Estimated by a model fitted to DFT

{"compound": "ZnO", "system": "calcium-magnesium pair (Ca_Zn–Mg_Zn)", "method": "ML-HSE", "binding energy Eb for Ca_Zn (q = 0) + Mg_Zn (q = 0) -> (Ca_Zn–Mg_Zn) (q = 0) (energy cost of separating the pair) [eV]": -0.02}
{"compound": "monoclinic Ga2O3", "system": "copper-fluorine pair (Cu_Ga–F_i)", "method": "ML-predicted HSE", "binding energy Eb for Fermi level at the host's own trapped hole's level (energy cost of separating the pair) [eV]": 0.34}
{"compound": "4H-SiC", "space_group": "No. 186", "system": "gallium-antimony pair (Ga_C–Sb_C)", "method": "estimated HSE", "binding energy Eb for neutral defects (energy cost of separating the pair) [eV]": 2.3}
{"compound": "quartz (SiO2)", "space_group": "No. 154", "system": "rhenium-tin pair (Re_Si–Sn_Si)", "method": "estimated HSE", "binding energy Eb for Re_Si (q = -1) + Sn_Si (q = -1) -> (Re_Si–Sn_Si) (q = -2) (energy cost of separating the pair) [eV]": 0.01}
{"compound": "diamond cubic Si", "space_group": "Fd-3m", "system": "interstitial Cr next to interstitial vanadium (V, which isn't a vacancy)", "method": "surrogate HSE", "binding energy Eb for Cr_i (q = +1) + vanadium_i (q = +1) -> (Cr_i–vanadium_i) (q = +2) (energy cost of separating the pair) [eV]": 0.33}
{"compound": "rutile TiO2", "system": "lanthanum-phosphorus pair (La_Ti–P_Ti)", "method": "ML-predicted HSE", "binding energy Eb for Fermi level at the host's own trapped hole's level (energy cost of separating the pair) [eV]": 0.52}
{"compound": "diamond-cubic Ge", "space_group": "Fd-3m", "system": "Sb on Ge's site next to interstitial C", "method": "ML-estimated HSE", "binding energy Eb for Sb_Ge (q = +1) + C_i (q = 0) -> (Sb_Ge–C_i) (q = +1) (energy cost of separating the pair) [eV]": 0.24}
{"compound": "ceria (CeO2)", "system": "phosphorus-scandium pair (P_Ce–Sc_Ce)", "method": "estimated HSE", "binding energy Eb for P_Ce (q = +1) + Sc_Ce (q = +1) -> (P_Ce–Sc_Ce) (q = +2) (energy cost of separating the pair) [eV]": 0.72}
{"compound": "wurtzite AlN", "space_group": "P63mc", "system": "La on Al's site next to Zr on Al's site", "method": "ML-estimated HSE", "binding energy Eb for La_Al (q = +1) + Zr_Al (q = +1) -> (La_Al–Zr_Al) (q = +2) (energy cost of separating the pair) [eV]": -0.22}
{"compound": "α-Al2O3", "space_group": "R-3c", "system": "interstitial Co next to interstitial O", "method": "estimated HSE", "binding energy Eb for Co_i (q = +2) + O_i (q = 0) -> (Co_i–O_i) (q = +2) (energy cost of separating the pair) [eV]": 0.44}
{"compound": "monoclinic ZrO2", "space_group": "P21/c", "system": "S on O's site next to interstitial F", "method": "ML-estimated HSE", "binding energy Eb for S_O (q = 0) + F_i (q = -1) -> (S_O–F_i) (q = -1) (energy cost of separating the pair) [eV]": 0.49}
{"compound": "ordered Hf0.5Zr0.5O2", "space_group": "No. 7", "system": "cobalt-oxygen pair (Co_i–O_i), alloy with ordered site occupancy", "method": "surrogate HSE", "binding energy Eb for Co_i (q = -1) + O_i (q = -2) -> (Co_i–O_i) (q = -3) (energy cost of separating the pair) [eV]": 0.4}
{"compound": "baddeleyite-type HfO2", "system": "sodium-manganese pair (Na_Hf–Mn_i)", "method": "estimated HSE", "binding energy Eb for Na_Hf (q = -3) + Mn_i (q = +4) -> (Na_Hf–Mn_i) (q = +1) (energy cost of separating the pair) [eV]": 3.91}
{"compound": "InGaZnO4", "space_group": "No. 10", "system": "phosphorus-tungsten pair (P_O–W_In), alloy with ordered site occupancy", "method": "ML-predicted HSE", "binding energy Eb for P_O (q = 0) + W_In (q = +2) -> (P_O–W_In) (q = +2) (energy cost of separating the pair) [eV]": 1.65}
{"compound": "hexagonal La2O3", "space_group": "P-3m1", "system": "vacancy of O next to interstitial Na", "method": "surrogate HSE", "binding energy Eb for neutral defects (energy cost of separating the pair) [eV]": 0.64}
{"compound": "bixbyite In2O3", "space_group": "Ia-3", "system": "Ta on In's site next to interstitial Cr", "method": "ML-estimated HSE", "binding energy Eb for Ta_In (q = +2) + Cr_i (q = +3) -> (Ta_In–Cr_i) (q = +5) (energy cost of separating the pair) [eV]": -1.84}